Surrogate-model predictions

compound	method	ideal work of separation (W<sub>sep</sub>) [J/m^2]
NdS (100) (Fm-3m)/TiRu (110) (Pm-3m)	ML-predicted r2SCAN+rVV10	2.1